ordered K0.875Li0.125Si(21-30) in P-6m2
functional: ML-DFT (r2SCAN)
surface energy: 0.3 J/m2

Ti-Mo compound TiMo3 in Fm-3m, (2 1 0) surface plane
functional: ML-DFT (LDA)
surface energy: 3.3 J/m2

cesium platinum arsenide (CsPt2As2) in Pnma, (1 0 0) surface plane
functional: ML-DFT (r2SCAN)
surface energy: 0.3 J/m2

Cs2KYBr4Cl2 in I4/mmm, (100) surface
functional: ML-r²SCAN+rVV10
surface energy: 0.2 J/m2

hafnium oxide (Hf3O5) in C2/m, (3 1 0) surface plane
functional: ML-DFT (r2SCAN)
surface energy: 1.3 J/m2

1:2 ordered perovskite barium nickel niobate(01-12)
functional: ML-r²SCAN+U
surface energy: 1.0 J/m2

cesium mercury bromide (Cs3HgBr5) in I4/mcm, (1 1 0) surface plane
functional: ML-DFT (r2SCAN)
surface energy: 0.1 J/m2

strontium gold germanide (SrAu2Ge4) in Fddd, (0 1 3) surface plane
functional: ML-DFT (r2SCAN)
surface energy: 0.6 J/m2

Li-Bi-Ga compound LiBi2Ga4 in Fmmm, (1 3 1) surface plane
functional: ML-DFT (r2SCAN)
surface energy: 0.4 J/m2

barium silver rhenium oxide (Ba2AgReO6) in Fm-3m, (1 0 0) surface plane
functional: ML-DFT (r2SCAN)
surface energy: 0.8 J/m2

palladium copper arsenide (PdCuAs) in F-43m, (1 1 0) surface plane
functional: ML-DFT (r2SCAN)
surface energy: 0.8 J/m2

HfBe2 in P63/mmc, (0001) surface
functional: ML-DFT (r2SCAN)
surface energy: 2.3 J/m2

Hf2Mn3As2Os4W(1 0 1) in P-42m
functional: ML-DFT (r2SCAN)
surface energy: 2.2 J/m2

manganese cobalt germanide (Mn3Co2Ge5) in P21/m, (1 0 0) surface plane
functional: ML-DFT (r2SCAN)
surface energy: 1.2 J/m2

Cd3Se2Te in P3m1, (11-20) surface
functional: ML-r²SCAN+rVV10
surface energy: 0.4 J/m2

Ta8Au2Se5S10 in R3, (01-15) surface
functional: ML-r²SCAN+rVV10
surface energy: 0.7 J/m2

NaAsTe2 in I41md, (105) surface
functional: ML-DFT (r2SCAN)
surface energy: 0.2 J/m2

platinum mercury carbide (Pt2Hg2C) in Cmcm, (0 1 0) surface plane
functional: ML-DFT (r2SCAN)
surface energy: 0.4 J/m2

Sr-Au compound SrAu3 in R-3m, (01-18) surface plane
functional: ML-DFT (r2SCAN)
surface energy: 0.7 J/m2

Ge3SeS2 in P3m1, (11-20) surface
functional: ML-DFT (r2SCAN)
surface energy: 0.3 J/m2

CuGe2AsTe(0 1 1) in P21/c
functional: ML-r²SCAN+rVV10
surface energy: 0.6 J/m2

Sr-Pd-Pt compound Sr4Pd2Pt in R-3m, (10-17) surface plane
functional: ML-DFT (r2SCAN)
surface energy: 0.5 J/m2

Y2Mo2IrAuHf2(0 0 1) in Pmmm
functional: ML-r²SCAN+rVV10
surface energy: 1.6 J/m2

Ca8HfSe3S7 in Pnnm, (110) surface
functional: ML-r²SCAN+rVV10
surface energy: 0.7 J/m2

calcium magnesium oxide (CaMg2O4) in Pbcm, (1 0 0) surface plane
functional: ML-r²SCAN+rVV10
surface energy: 1.3 J/m2

ferric molybdate(0 1 0) in P21/c
functional: ML-r²SCAN+U+rVV10
surface energy: 0.5 J/m2

Cd3Ga4SiAg3Te10(0 1 -1) in P-1
functional: ML-r²SCAN+rVV10
surface energy: 0.4 J/m2

Sc2VPd9 in P4/mmm, (113) surface
functional: ML-DFT (r2SCAN)
surface energy: 1.8 J/m2

Zn-Ag compound Zn21Ag19 in P1, (0 1 1) surface plane
functional: ML-RPBE
surface energy: 0.6 J/m2

C7H10B2O5 in P-1, (010) surface
functional: ML-DFT (r2SCAN)
surface energy: 0.1 J/m2

Ca2Ge2As3P(1 0 0) in C2
functional: ML-r²SCAN+rVV10
surface energy: 0.7 J/m2

In4SiSb2Te(2 1 1) in I-42m
functional: ML-DFT-PBEsol
surface energy: 0.5 J/m2